# Output of a DFT surrogate (not simulated directly)

At the ML-DFT-r2SCAN level, ScRh$_3$ on 4H-SiC (0001) shows a γ$_{int}$ of 0.52 J m-2.